Rough figures, taken from calculations and perturbed at random

According to approximate HSE, carbon at the oxygen position neighboring tantalum at the hafnium position in monoclinic HfO₂ has a (3+/4+) thermodynamic transition level above the valence band edge of 2.65 eV.

According to approximate HSE, fluorine at the oxygen position neighboring fluorine at the oxygen position in monoclinic Ga₂O₃ (remark: at or just beyond a band edge in HSE06) has a (0/2+) thermodynamic transition level above the valence band edge of 4.21 eV.

At the approximate HSE level, magnesium at the aluminum position in θ-Al₂O₃ shows a (0/+) thermodynamic transition level above the valence band edge of 0.26 eV.

At the approximate HSE level, zinc at the gallium position neighboring a gallium monovacancy in GaSb shows a pairing energy (energy cost of separating the pair) for (Zn_Ga-V_Ga)′′′′ from Zn_Ga′ + V_Ga′′′ of -0.48 eV.

At the approximate HSE level, Be on Ga's site next to Cu on Ga's site in zinc-blende GaAs (F-43m) shows a pairing energy (energy cost of separating the pair) for neutral defects of -0.66 eV.

At the approximate HSE level, a carbon monovacancy neighboring a hydrogen interstitial defect in 4H-SiC (P6₃mc) shows a (0/+) thermodynamic transition level below the conduction band edge of 0.83 eV.

At the approximate HSE level, nitrogen at the oxygen position neighboring sodium at the zinc position in ZnO (remark: a level of Na_Zn may be missing) shows a pairing energy (energy cost of separating the pair) for (N_O-Na_Zn)′ from N_O× + Na_Zn′ of -0.04 eV.

According to approximate HSE, germanium at the silicon position neighboring a fluorine interstitial defect in low quartz (SiO₂) (remark: Ge_Si–F_i(+1) can rearrange into a lower defect; Ge_Si–F_i can rearrange into a lower defect; F_i(+1) can rearrange into a lower defect; F_i can rearrange into a lower defect) has a pairing energy (energy cost of separating the pair) for E_F at the VBM of 0.11 eV.

At the approximate r²SCAN level, titanium-vacancy-assisted migration of titanium-site manganese in TiC (Fm3̄m) (rock-salt) (remark: The search reached its limit of time before it had tried every likely hop, so a lower path is likelier than usual; The C atoms round a vacancy of Ti can bond to each other in many ways, of which a search meets only some) shows a 3D migration barrier of 6.22 eV.

According to approximate HSE, germanium at the aluminum position neighboring scandium at the aluminum position in AlN (remark: some electrons of Ge_Al–Sc_Al(-2) may be the host's own) has a (2−/−) thermodynamic transition level above the valence band edge of 5.56 eV.

According to approximate HSE, aluminum at the zirconium position neighboring tungsten at the hafnium position in ordered Hf₀.₅Zr₀.₅O₂ (Pc) (alloy with ordered site occupancy) (remark: some electrons of Al_Zr–W_Hf(-4) may be the host's own; some electrons of W_Hf(-3) may be the host's own) has a pairing energy (energy cost of separating the pair) for (Al_Zr-W_Hf)′′′′ from Al_Zr′ + W_Hf′′′ of -0.56 eV.

At the approximate HSE level, P on Se's site next to a vacancy of W in 2H-WSe2 (P63/mmc) (remark: P_Se–v_W(+1) can rearrange into a lower defect; P_Se–v_W(0) can rearrange into a lower defect; P_Se–v_W can rearrange into a lower defect) shows a (0/+) thermodynamic transition level above the valence band edge of 0.03 eV.